Approximate values: calculated results with some random noise added.

With the approximate DFT (r2SCAN) functional, the partition energy (inside In0.5Al0.5As less inside In0.5Ga0.5As) for Cd_Al, Cd_Ga or Cd_In at the In0.5Al0.5As/In0.5Ga0.5As(001) interface (sheet concentration of 1.44×10¹⁴ atoms/cm²) works out to 0.05 eV.
At the approximate hybrid DFT (HSE06) level, the binding energy (positive if they attract) (between neutral defects) for the (B_C + Cl_C) complex in 4H-SiC is 2.5 eV.
[approximate hybrid DFT (HSE06)] The binding energy (positive if they attract) (Fermi level at mid-gap) for the (Al_Si + P_Si) complex in Si2N2O (Cmc21) is 0.95 eV.
For SnS2 on BiTeI, approximate r2SCAN+rVV10 with HSE06 band edges gives the electron barrier from the lower sheet into the upper as about -0.2 eV.
For the transition level above valence band (+1/0) for P on Si's site next to a vacancy of Si in diamond cubic Si (Fd-3m), the approximate hybrid DFT (HSE06) value is about -0.36 eV.
Note that the approximate DFT (r2SCAN) lowest energy found relative to the nearest pair (charge 0, 4.56 Å apart) for the (F_O + N_O) complex in wurtzite ZnO is 0.12 eV.
The entry for the (C_N + Mg_Al) complex in 2H-AlN records the approximate DFT (r2SCAN) lowest energy found relative to the nearest pair (charge -2, 4.37 Å apart) as about -0.5 eV.
The table lists the approximate DFT (r2SCAN) activation energy of diffusion for the Au–vacancy pair moving on the Al sublattice in fcc Al as about 1.03 eV.
Using approximate HSE06 with spin–orbit coupling, we find that the electron barrier from the first layer into the second for AlP0.9375Sb0.0625/In0.125Ga0.875P on GaAs(001) is about 0.39 eV.
Approximate DFT (r2SCAN) puts the upper bound on the migration barrier (within the (2 0 -1) plane) for diffusion of interstitial S in θ-Al2O3 (q = 0) at about 2.4 eV.
With the approximate hybrid DFT (HSE06) functional, the migration barrier (in all three dimensions) for diffusion of interstitial C in zinc-blende ZnTe (q = -2) works out to about 0.79 eV.
In the approximate DFT (r2SCAN) description of the (Al_Hf + Cu_i) complex in monoclinic HfO2 (P21/c), the binding energy (positive if they attract) (Al_Hf(0) + Cu_i(+2) → Al_Hf–Cu_i(+2)) is about 2.13 eV.
System: the (Sc_Hf + W_Hf) complex in HfZrO4 (Pc, alloy in an ordered configuration); functional: approximate PBE0; binding energy (positive if they attract) (Sc_Hf(-1) + W_Hf(+1) → Sc_Hf–W_Hf(0)): about 0.08 eV.
For Bi substituting for Ge or Si at the Si/Si0.75Ge0.25(001) interface (sheet concentration of 0.83×10¹⁴ atoms/cm²) (remark: the alloy is an ordered stand-in), the segregation energy (from the interior of Si) expected from approximate DFT (r2SCAN) is about 0.0 eV.
With the approximate r2SCAN+rVV10 with HSE06 band edges functional, the conduction offset (film less substrate) for the orthorhombic SrBi2Ta2O9(100)/B1 NaH(100) heterointerface works out to about -1.6 eV.
